These calculated values have been blurred a little, so none is exact

The B_C substitutional defect next to B at a site normally held by C in 4H-SiC was studied in approximate HSE06, where its defect-pair binding energy for B_C(-1) + B_C(-1) → B_C–B_C(-2) equals -0.51 eV.
Within approximate HSE06, a nearest-neighbor pair of carbon in place of one nitrogen atom and carbon in place of one nitrogen atom in h-BN is found to have a +1/0 ionization level above the VBM of -0.35 eV.
Within approximate HSE06, In at a site normally held by Ga with N occupying one O site as its nearest neighbour in β-Ga2O3 in C2/m (remark: In_Ga–N_O(+5) can rearrange into a lower defect; the host may rearrange around In_Ga–N_O(+5); In_Ga–N_O(+5) may not be converged) is found to have a binding energy (attraction positive) for In_Ga(0) + N_O(+4) + h⁺ → In_Ga–N_O(+5) of -1.54 eV.
Al on the Sn site next to In replacing a Sn atom in rutile SnO2 in P42/mnm was studied in approximate HSE06, where its binding energy associated with Al_Sn(-1) + In_Sn(-1) → Al_Sn–In_Sn(-2) equals -0.35 eV.
Within approximate r2SCAN, interstitially diffusing Ta carrying total charge +5 in HfZrO4 (ordered ferroelectric) (remark: The r2SCAN search in the smaller supercell gave a path whose top lies 0.3 eV above this path's highest saddle in that same cell; r2SCAN's barrier changed by -0.65 eV from the smaller supercell to the larger, so it may not be converged in the cell's size) is found to have a hopping barrier for long-range diffusion (along [1 0 -1]) of 2.05 eV.
Mg on the Zn sublattice with the Sn_Zn substitutional defect as its nearest neighbour in wurtzite ZnO in P63mc was studied in approximate HSE06 (remark: at or just beyond a band edge in HSE06), where its ε(+1/0) − E_V equals 2.54 eV.
Within approximate HSE06, the 1NN complex of a single Cl atom replacing O with Ga substituting for Zr in monoclinic ZrO2 (remark: the host may rearrange around Cl_O–Ga_Zr(+4)) is found to have a CBM-referenced depth of ε(+4/0) of 4.9 eV.
The 1NN complex of N substituting for S with Cl occupying one S site in bulk 2H-MoS2 was studied in approximate HSE06, where its thermodynamic 0/-1 level above the valence band equals 0.94 eV.